According to ML-DFT (r2SCAN), hexagonal Zr$_{6}$CrSnGe$_{2}$Sb$_{2}$ (P$\bar{6}$2m) has an electronic density of states at the Fermi level N(E$_{F}$) of 0.534 per eV per atom.